Task: estimate the ML-HSE06 result for O substituting for Zn (O_Zn) in Ag2 Si1 Te4 Zn1 (#82) (remark: further charges may be stable).
Answer: transition level above valence band (0/-1) 0.59 eV

Q: What does ML-r2SCAN+rVV10 give for NiMoSeO₆ (2L) (remark: this method failed a lab check)?
A: The work of separation is 0.474 J/m².

Task: estimate the ML-r²SCAN result for a neutral O vacancy (V_O) in Al1 O6 Ta1 Zn2 (#2) (O-rich).
Answer: defect formation energy 5.25 eV

Q: What does ML-r²SCAN give for a dilute Ge dopant in fcc palladium?
A: The heat of solution from its element is -1.45 eV.

Task: estimate the ML-r2SCAN+rVV10 with HSE06 band edges result for a Fd-3m MgIn₂S₄(100)/I-42d CuGaSe₂(110) junction.
Answer: valence offset (film less substrate) -1.77 eV

Task: estimate the ML-PBEsol result for Bi1 In8 P7 (#216).
Answer: estimated band gap 0.00 eV

Task: estimate the ML-HSE06 with spin–orbit coupling result for AlₓGa₁₋ₓAs (x = 0.3125)/HgₓMg₁₋ₓS (x = 0.125), pseudomorphic on GaP(001) (remark: this method failed a lab check).
Answer: electron barrier from the first layer into the second -0.32 eV

Task: estimate the ML-r2SCAN, quasi-harmonic to first order result for sodium tetrasilicate (#12).
Answer: mean linear thermal expansion at 300 K by r2SCAN 10.3 10⁻⁶/K

Task: estimate the ML-r²SCAN result for Ag8 Hf3 Ir3 Rh3 Zr3 (#216).
Answer: resistivity at 300 K 42.6 μΩ cm

Task: estimate the ML-r2SCAN+rVV10 result for Ge₀.₁₅Sb₀.₂₇Te₀.₅₈ glass (remark: a learned potential made the glass).
Answer: Young's modulus 22.0 GPa

Q: What does ML-r2SCAN+rVV10 give for the I4/mcm KN₃(001)/Fd-3m C(100) interface (remark: this method failed a lab check)?
A: The work of separation is 1.42 J/m².

Q: What does ML-r2SCAN+rVV10 give for RuAl(110) on a LiGaO₂(010) (β-NaFeO2 type) substrate (remark: this method failed a lab check)?
A: The work of separation is 1.61 J/m².

Q: What does ML-r²SCAN give for GaN(0001) covered by ZrSi₂?
A: The interface energy is 0.62 J/m².

Q: What does ML-r²SCAN give for Ge4 Pt3 Rh1 (#6)?
A: The shear modulus is 70 GPa.

Q: What does ML-r²SCAN give for Ca2 Hf3 Rb7 (#10)?
A: The resistivity at 300 K is 57 μΩ cm.

Task: estimate the ML-r2SCAN with HSE06's shift result for Mg₀.₃₈Si₀.₃₃Zr₀.₂₉O₁.₆₂ glass (remark: a learned potential made the glass; this method failed a lab check).
Answer: estimated Tauc gap 5.64 eV

Q: What does ML-r²SCAN give for Br2 S1 Zr2 (#194)?
A: The estimated band gap is 0.07 eV.

Q: What does ML-r²SCAN give for KNaRe2O8 (P-3m1)?
A: The mean electron mass is 6.6 electron masses.

Q: What does ML-PBEsol give for Mn1 Sb2 Zr1 (#164)?
A: The bulk modulus is 92 GPa.

Task: estimate the ML-LDA result for Sr2Ni4B13 (Fm-3m).
Answer: estimated band gap 0.00 eV

Task: estimate the ML-r²SCAN result for HfZrNiSi2 (C2/m).
Answer: estimated band gap 0.00 eV

Q: What does ML-HSE06 with spin–orbit coupling give for In₀.₅₆₂₅Al₀.₀₆₂₅Ga₀.₃₇₅As/Al₀.₆₈₇₅Ga₀.₃₁₂₅As₀.₄₃₇₅Sb₀.₅₆₂₅, pseudomorphic on In₀.₃₇₅Ga₀.₆₂₅As(001) (remark: this method failed a lab check)?
A: The hole barrier from the first layer into the second is -0.23 eV.

Task: estimate the ML-r2SCAN with HSE06 band edges result for AlAs(110) covered by Zr₆FeAl₂ (remark: this method failed a lab check).
Answer: electron barrier 0.57 eV

Task: estimate the ML-r2SCAN+rVV10 result for the P6₃/mmc Nd(0001)/Pn-3m Cu₂O(111) interface (remark: this method failed a lab check).
Answer: work of separation 3.45 J/m²